{"formula": "Ba3Al/a-HfSiO4, interfacial oxygen 2 nm⁻²", "xc": "ML-r2SCAN", "remark": "a learned potential made the glass", "unrelaxed interfacial separation energy per unit area [J m⁻²]": 2.44}
{"formula": "Co3Mg/a-HfO2", "xc": "ML-r2SCAN", "remark": "a learned potential made the glass", "unrelaxed interfacial separation energy per unit area [J m⁻²]": 2.21}
{"formula": "crystalline Mo3TiN4 on amorphous ZrO2", "xc": "ML-r2SCAN", "remark": "a learned potential made the glass", "unrelaxed interfacial separation energy per unit area [J m⁻²]": 2.19}
{"formula": "Ag3Pt/a-SiO2", "xc": "ML-r2SCAN", "remark": "a learned potential made the glass", "unrelaxed interfacial separation energy per unit area [J m⁻²]": 0.24}
{"formula": "largely disordered BeMo on amorphous ZrO2", "xc": "ML-r2SCAN", "remark": "a learned potential made the glass", "unrelaxed interfacial separation energy per unit area [J m⁻²]": 3.09}
{"formula": "Cu3Pt/a-HfSiO4", "xc": "ML-r2SCAN", "remark": "a learned potential made the glass", "unrelaxed interfacial separation energy per unit area [J m⁻²]": 0.86}
{"formula": "RuBi/a-Al2O3", "xc": "ML-r2SCAN", "remark": "a learned potential made the glass", "unrelaxed interfacial separation energy per unit area [J m⁻²]": 0.12}
{"formula": "Pt3W on amorphous ZrO2", "xc": "ML-r2SCAN", "remark": "a learned potential made the glass", "unrelaxed interfacial separation energy per unit area [J m⁻²]": 1.92}
{"formula": "La3Ti/a-ZrO2", "xc": "ML-r2SCAN", "remark": "a learned potential made the glass", "unrelaxed interfacial separation energy per unit area [J m⁻²]": 3.92}
{"formula": "Hf3Lu/a-Al2O3", "xc": "ML-r2SCAN", "remark": "a learned potential made the glass", "unrelaxed interfacial separation energy per unit area [J m⁻²]": 3.86}
{"formula": "MoC/a-HfSiO4", "xc": "ML-r2SCAN", "remark": "a learned potential made the glass", "unrelaxed interfacial separation energy per unit area [J m⁻²]": 1.14}
{"formula": "largely disordered TiSc/a-HfO2", "xc": "ML-r2SCAN", "remark": "a learned potential made the glass", "unrelaxed interfacial separation energy per unit area [J m⁻²]": 4.62}
{"formula": "crystalline RuIr/a-Al2O3", "xc": "ML-r2SCAN", "remark": "a learned potential made the glass", "unrelaxed interfacial separation energy per unit area [J m⁻²]": 1.33}
{"formula": "crystalline Pt3Ru/a-ZrO2, interfacial oxygen 7 nm⁻²", "xc": "ML-r2SCAN", "remark": "a learned potential made the glass", "unrelaxed interfacial separation energy per unit area [J m⁻²]": 1.90}
{"formula": "Sb3Al/a-ZrO2", "xc": "ML-r2SCAN", "remark": "a learned potential made the glass", "unrelaxed interfacial separation energy per unit area [J m⁻²]": 1.38}
{"formula": "crystalline Ti3ZrC4/a-Al2O3, interfacial oxygen 4.5 nm⁻²", "xc": "ML-r2SCAN", "remark": "a learned potential made the glass", "unrelaxed interfacial separation energy per unit area [J m⁻²]": 2.88}